Properties predicted by machine learning

ML-PBEsol+U run on CuMoO4 in P-1, no. 2 finished: highest polar longitudinal frequency = 943 cm-1
ML-r2SCAN meta-GGA run on La3YCo in C2/m finished: reflectance (dip in reflectance) = 54.0 %